Estimated by a model fitted to DFT

1. t-ZrO2(101) on top of IrF3(10-14): estimated r2SCAN+rVV10 ideal work of separation 2.53 J/m²